Machine-learning estimates, not calculations

With ML-estimated HSE06, we obtain for the Va_Hf-Va_Hf complex in monoclinic hafnium oxide a complex binding energy (Va_Hf⁻ + Va_Hf⁻ ⇌ (Va_Hf-Va_Hf)²⁻, isolated defects minus complex) of 1.62 eV.
With ML-HSE06, we obtain for the Ga_C-Va_Si complex in 4H-silicon carbide (remark: shallow levels aren't counted) a transition level ε(2−/−) measured down from the CBM of 0.87 eV.
With estimated r²SCAN, we obtain for diffusion of arsenic-site tellurium via arsenic vacancies in gallium arsenide (4- charge state) a migration barrier of 3.28 eV.
Calculations on the W_Al-Cuᵢ complex in theta-alumina with estimated HSE06 yield a complex binding energy (neutral defects, isolated defects minus complex) of 1.97 eV.